Surrogate-model predictions

Task: estimate the ML-estimated HSE06 result for a Sc–N defect pair (Sc_Hf–N_O) in ferroelectric orthorhombic hafnium oxide (remark: shallow levels aren't counted).
Answer: trap level E_t − E_v (4+/3+) 1.22 eV